Formula & Space group & System & Theory & Remark & Result \\
\hline
junction between Sr0.5Ca0.5HfO3 and Ba0.5Ca0.5Sn0.25Ge0.75O3, coherently strained to (001)-oriented LaYO3 & - & - & an ML model of a dielectric-dependent hybrid with spin–orbit coupling & this method failed a lab check & hole barrier from the first layer into the second -0.43 eV \\
Co2MnF6 & P42/mnm & at 300 kelvin & ML-r²SCAN+U & - & isotopically pure lattice thermal conductivity 7.6 W/(m K) \\
a-Te0.55Sb0.32Ga0.13 & - & - & ML-r²SCAN+rVV10 & a learned potential made the glass & formation energy -0.07 eV/atom \\
a-La0.54Si0.3Sr0.16O1.57 & - & - & ML-DFT-r2SCAN & a learned potential made the glass & estimated gap with tail states 4.20 eV \\
PbAlO3Cl & I-4 & - & ML-G0W0 with spin-orbit coupling & - & estimated band gap 3.88 eV \\
crystalline Mo3ZrN4 on an a-Al2O3 substrate & - & - & ML-DFT-r2SCAN & a learned potential made the glass; this method failed a lab check & effective work function 3.43 eV \\
(0001) Zr2TiCsS6 surface & P-6m2 & - & ML-DFT-r2SCAN & - & work function 1.78 eV \\
CaSnO3(001) [Pnma]/Sb2Se3(100) [Pnma] heterojunction & - & - & ML-r²SCAN+rVV10 with HSE06 band edges & - & valence offset (film less substrate) -2.37 eV \\
FeI2 (iron diiodide) & C2/m & - & ML-r²SCAN+U+rVV10 and HSE06 & - & electronic permittivity 4.98 \\
Cu3LiK4F12 & P63 & - & ML-DFT-HSE06 & - & estimated band gap 1.29 eV \\
Al3CuLa2 & P-3 & neutral Al-site vacancy, Al-rich limit & ML-DFT-r2SCAN & - & formation energy 1.55 eV \\
Sn7Pt7C6O40 & P21/c & - & ML-DFT-HSE06 & - & estimated band gap 2.64 eV \\
Ge(111)–NbRh interface & - & - & ML-DFT-r2SCAN & - & interface energy 0.18 J/m² \\
Bi(01-12) [R-3m]/Rh7Se2(001) [P21/c] junction & - & - & ML-r²SCAN+rVV10 & this method failed a lab check & work of separation 1.85 J/m² \\
Sc(0001) on B-ended Mo2B(001) (CuAl2 structure) & - & - & ML-r²SCAN+rVV10 & this method failed a lab check & work of separation 4.21 J/m² \\
Cr5Sb4As6 & F-43m & - & ML-DFT-r2SCAN & - & resistivity at 300 K 109 μΩ cm \\